Ta3Pt/a-SiO2 interface
functional: ML-DFT-r2SCAN
remark: a learned potential made the glass
work of separation with slabs frozen at the interface geometry: 2.05 J/m2

Al3Co on amorphous Al2O3 with 4.5 O/nm² between them
functional: ML-DFT-r2SCAN
remark: a learned potential made the glass
work of separation with slabs frozen at the interface geometry: 2.52 J/m2